Rough figures, taken from calculations and perturbed at random.

What does approximate hybrid DFT (HSE06) give for the binding energy (positive if they attract) (between neutral defects) of an O-site vacancy neighboring Zr-site La in ordered Hf0.5Zr0.5O2 (Pc, ordered alloy structure)? about 4.10 eV.
This section concerns N-site S neighboring N-site O in w-aluminum nitride, whose binding energy (positive if they attract) (between neutral defects) in approximate hybrid DFT (HSE06) is about 1.4 eV.
Result for Y on Sn's site next to interstitial H in alpha-SnO (P4/nmm), approximate hybrid DFT (HSE06) level, binding energy (positive if they attract) (between neutral defects): about 0.7 eV.
The approximate hybrid DFT (HSE06) binding energy (positive if they attract) (between neutral defects) for Mg-site Na neighboring Mg-site Li in magnesium oxide (MgO) (Fm-3m) is about 0.04 eV.
The approximate hybrid DFT (HSE06) number for the binding energy (positive if they attract) (between neutral defects) of N-site O neighboring B-site Al in h-boron nitride is about 1.75 eV.
Approximate hybrid DFT (HSE06) puts the binding energy (positive if they attract) (between neutral defects) for Si at a substitutional site neighboring As at a substitutional site in carbon (C) (Fd-3m) at about -1.6 eV.
Checked the approximate hybrid DFT (HSE06) binding energy (positive if they attract) (between neutral defects) for In at a substitutional site neighboring Ga at a substitutional site in c-silicon and got about 1.1 eV.
If you need the binding energy (positive if they attract) (between neutral defects) for C-site O neighboring Si-site As in 4H-silicon carbide, approximate hybrid DFT (HSE06) gives 2.01 eV.
Checked the approximate hybrid DFT (HSE06) binding energy (positive if they attract) (between neutral defects) for Mg-site Li neighboring Mg-site Li in magnesium oxide (MgO) (Fm-3m) and got 0.57 eV.
As for C-site P neighboring Si-site Be in 4H-silicon carbide (P63mc), the binding energy (positive if they attract) (between neutral defects) with approximate hybrid DFT (HSE06) comes out at 3.62 eV.
Modelling Hf-site Ti neighboring Hf-site Ba in monoclinic hafnium oxide (P21/c) (remark: the host may rearrange around Ba_Hf–Ti_Hf(0); the host may rearrange around Ba_Hf(0)) with approximate hybrid DFT (HSE06), one finds that the binding energy (positive if they attract) (between neutral defects) is about 0.89 eV.
Question: For Si-site P neighboring Si-site Mg in β-silicon nitride (P63/m), what is the binding energy (positive if they attract) (between neutral defects) in approximate hybrid DFT (HSE06)? Answer: 4.81 eV.
In the approximate hybrid DFT (HSE06) description of C on Ga's site next to S on N's site in wurtzite GaN (P63mc) (remark: the host may rearrange around C_Ga–S_N(0)), the binding energy (positive if they attract) (between neutral defects) is about 1.2 eV.
Method: approximate hybrid DFT (HSE06); property: binding energy (positive if they attract) (between neutral defects); structure: Si-site Hf neighboring Si-site Hf in beta-silicon nitride; value: 0.32 eV.
